Estimates for ideal, clean interfaces

## Fm-3m YB12(100) on Pnma Ni2Ge(100)
ML-r2SCAN+rVV10 results
interfacial work of separation: 3.33 J/m²

## hexagonal MgB2 (0001)/orthorhombic GeF2 (101) interface
ML-r2SCAN+rVV10 results
remark: this method failed a lab check: work of separation
interfacial work of separation: 0.54 J/m²

## cubic LaCd (111)/tetragonal CoPt (101) interface
ML-r2SCAN+rVV10 results
interfacial work of separation: 3.13 J/m²

## I4/m Ti5Se4(110) on Fm-3m Xe(100)
ML-r2SCAN+rVV10 results
remark: this method failed a lab check: work of separation
interfacial work of separation: 0.15 J/m²

## rutile IrO2 (110)/cubic Ti2C (100) interface
ML-r2SCAN+rVV10 results
interfacial work of separation: 7.05 J/m²

## orthorhombic Hf3AlN (010)/orthorhombic Y4C5 (010) interface
ML-r2SCAN+rVV10 results
interfacial work of separation: 3.66 J/m²

## P42/mnm V8N(100) on Imma BaPbO3(001)
ML-r2SCAN+rVV10 results
remark: this method failed a lab check: work of separation
interfacial work of separation: 5.31 J/m²

## R-3c LaCuO3(10-14) on Pm-3n Nb3Au(100)
ML-r2SCAN+rVV10 results
interfacial work of separation: 4.84 J/m²

## Re (0001)/LiYF4 (112)
ML-r2SCAN+rVV10 results
remark: this method failed a lab check: a work of adhesion's change between two substrates
interfacial work of separation: 0.6 J/m²

## Pb (001)/RhSi (001)
ML-r2SCAN+rVV10 results
remark: this method has passed no lab check, and failed one on pairs that react
interfacial work of separation: 1.44 J/m²

## CsCl-type ThTe (110)/ZrSi2-type HfGe2 (001) interface
ML-r2SCAN+rVV10 results
interfacial work of separation: 1.88 J/m²

## monoclinic TaAs2 (20-1)/bcc Mo (110) interface
ML-r2SCAN+rVV10 results
interfacial work of separation: 3.64 J/m²